ML-r2SCAN+rVV10 gives triclinic C7H12ClO6P [P-1] an electron effective mass of 8 m_e.